ML estimates (not first-principles results)

Q: What does ML-r²SCAN+U give for CsMnCu2O6 in P21?
A: The energy of the next same-spin conduction band above the lowest conduction band is 0.03 eV.

Task: estimate the ML-r²SCAN+U result for CrNiBa2O6 in P2_1/c.
Answer: energy of the next same-spin conduction band above the lowest conduction band 0.01 eV

Q: What does ML-r2SCAN meta-GGA give for PaCu3Se4 in P-43m?
A: The energy of the next same-spin conduction band above the lowest conduction band is 0.01 eV.

Task: estimate the ML-r2SCAN meta-GGA result for PtCuRbS3 in P-31m.
Answer: energy of the next same-spin conduction band above the lowest conduction band 0.14 eV

Task: estimate the ML-r2SCAN meta-GGA result for NaCu2AgH2S2O10 in P1.
Answer: energy of the next same-spin conduction band above the lowest conduction band 0.36 eV

Task: estimate the ML-r²SCAN+U result for CaNiH3LaP2O10 in C2/c.
Answer: energy of the next same-spin conduction band above the lowest conduction band 0.01 eV

Task: estimate the ML-r²SCAN+U result for VAlLa2O6 in P2_1/c.
Answer: energy of the next same-spin conduction band above the lowest conduction band 0.14 eV

Q: What does ML-r²SCAN+U give for FeMn3O4 in C2/m?
A: The energy of the next same-spin conduction band above the lowest conduction band is 0.78 eV.